About these data: all values are estimated by a machine-learned model of the named method and are neither calculated nor measured. Some random noise has been added.

The value we adopt for the ML-HSE06 neutral-pair binding energy of an interstitial Ru atom and one Pd atom in place of a host B atom side by side in BAs (F-43m) is 1.68 eV.
In this work, the pair binding energy for a pair of adjacent defects in monolayer MoSe2 comprising substitutional Bi on the Mo site and a single Mo vacancy (remark: all defects neutral) at the ML-HSE06 level is 1.42 eV.
The ML-HSE06 binding energy (drop in energy from two distant neutral defects to one neutral pair) for the Mn_In substitutional defect adjacent to the As vacancy in In0.5Ga0.5As, with In and Ga in alternate (001) planes (the real alloy is mostly random) is 0.09 eV.
Turning to the Cl-on-S substitution and the H_i defect in adjacent positions in the MoS2 (P63/mmc) lattice, the ML-HSE06 neutral complex binding energy amounts to 0.62 eV.
The ML-HSE06 functional places the neutral-state binding energy for the H interstitial trapped at a vacant Sr site in tetragonal SrTiO3 at 3.2 eV.
Note on a single B adatom in the first coordination shell of the Ti adatom in monolayer MoS2: defect binding energy (pair and separate parts all uncharged, positive means bound) with ML-HSE06 is 3.6 eV.
For a single Mn interstitial with one Sb atom in place of a host O atom as its nearest neighbour in Ga2O3 (C2/m) (remark: all defects neutral), the ML-HSE06 pair binding energy is 2.00 eV.
The table lists the ML-HSE06 defect-pair binding energy for a single Zr atom replacing Mo directly beside the Si_Mo substitutional defect in bulk 2H-MoS2 (remark: all defects neutral) as 0.4 eV.
Property: pair dissociation energy (energy needed to split the neutral pair into isolated neutral defects); system: the first-neighbour pair formed by substitutional Zr on the W site and the B_i defect in bulk 2H-WS2; ML-HSE06 value: about 1.58 eV.
Based on ML-HSE06, the defect-pair binding energy (all species neutral, positive for attraction) for one S atom in place of a host O atom immediately neighbouring S at a site normally held by O in β-Ga2O3 is estimated at -1.2 eV.
In the case of rhombohedral LaAlO3 with one S atom in place of a host O atom sitting right next to Li at an interstitial site (remark: all defects neutral), the binding energy from ML-HSE06 is 0.6 eV.
In this work, the defect-pair binding energy for crystalline InGaZnO4, with Ga and Zn ordered in rows containing the Ti_Ga substitutional defect and one La atom in place of a host In atom as nearest neighbours (remark: all defects neutral) at the ML-HSE06 level is 0.90 eV.
Going by ML-HSE06, the pair binding strength (energy by which the neutral pair lies below its separate neutral constituents) for a single N atom replacing O immediately neighbouring As occupying one O site in wurtzite ZnO should be 0.4 eV.
When the nearest-neighbour configuration of the N_i defect and substitutional Y on the Hf site in monoclinic HfO2 is treated with ML-HSE06, the pair dissociation energy (energy needed to split the neutral pair into isolated neutral defects) is 1.47 eV.
If you need the pair stabilization energy (energy saved by combining two neutral defects into a neutral complex) for C containing an interstitial Ru atom and the Pt_i defect as nearest neighbours, ML-HSE06 gives 5.50 eV.
For Sb at a site normally held by Te immediately neighbouring Fe at an interstitial site in CdTe (F-43m), the binding energy (energy released when two neutral defects form a neutral pair) at the ML-HSE06 level of theory is 1.2 eV.
Evaluating the association energy (energy released on pairing, with all species neutral) for the F_i defect directly beside one Na atom in an interstitial position in Al2O3 (C2/m) with ML-HSE06 gives 5.3 eV.
